Throughout this document, values are a machine-learned model's estimates of what the named functional would produce, not calculations or measurements. Some random noise has been added.

When Zr at an interstitial site at the buried interface of ytterbium-covered SiGe(001) (remark: an idealized interface) is treated with ML-estimated DFT (r2SCAN), the interfacial dopant segregation energy is -1.6 eV.
Evaluating the interfacial segregation energy (energy at the preferred interface site, taking the semiconductor interior as zero) for the N_Si substitutional defect where V3B2 meets SiGe(001) (remark: an idealized interface) with ML-estimated DFT (r2SCAN) gives -4.1 eV.
For Be substituting for Si at the a-Tb2O3/silicon(001) interface (remark: an idealized interface; a learned potential made the glass), the segregation energy (final minus initial energy as the dopant leaves the semiconductor interior for the best interface site) at the ML-estimated DFT (r2SCAN) level of theory is about -2.18 eV.
Next is Sn substituting for Si at the boundary between SiGe(001) and a film of titanium (hcp) (remark: an idealized interface), where ML-estimated DFT (r2SCAN) puts the minimum segregation energy (interface minus semiconductor interior, at the most favourable site) at about -0.4 eV.
Q: What is the ML-estimated DFT (r2SCAN) solute segregation energy (energy with the dopant at its preferred interface site less that with it in the semiconductor) for trivanadium silicide (A15) on silicon(110) with the N-on-Si substitution at the interface (remark: an idealized interface)? A: -1.54 eV.
ML-estimated DFT (r2SCAN) predicts the interfacial dopant segregation energy for zirconium on germanium(111) with one Ru atom in an interstitial position at the interface (remark: an idealized interface) to be -3.6 eV.
[ML-estimated DFT (r2SCAN)] The segregation energy per atom (most stable interface position minus a position inside the semiconductor) for substitutional Ge on the Si site placed at the Pd2Ge-on-silicon(111) interface (remark: an idealized interface) is about -0.1 eV.
Method: ML-estimated DFT (r2SCAN); property: solute segregation energy (energy with the dopant at its preferred interface site less that with it in the semiconductor); structure: the trimolybdenum silicide (A15)/SiGe(110) heterointerface hosting interstitial Zr (remark: an idealized interface); value: -2.4 eV.
If you need the interface segregation energy (referenced to the dopant inside the semiconductor, negative if the best interface site attracts it) for N on a host lattice site at the buried interface of sodium-covered SiGe(110) (remark: an idealized interface), ML-estimated DFT (r2SCAN) gives about -1.88 eV.
The value we adopt for the ML-estimated DFT (r2SCAN) bulk-to-interface segregation energy of an interstitial Mo atom at the interface that germanium(111) forms with Ti2Pd (remark: an idealized interface) is -2.4 eV.
Within ML-estimated DFT (r2SCAN), the segregation energy for an interface between scandium dodecaboride and silicon(001) containing the Se-on-Si substitution (remark: an idealized interface) comes to -2.3 eV.
Turning to the rhodium/silicon(001) heterointerface hosting the Ag interstitial (remark: an idealized interface), the ML-estimated DFT (r2SCAN) interfacial segregation energy amounts to about -2.2 eV.
Q: What is the ML-estimated DFT (r2SCAN) interfacial dopant segregation energy for Sn on a host lattice site at the interface between Mo3Ga (relaxed from COD 4003990) and silicon(111) (remark: an idealized interface)? A: -0.5 eV.
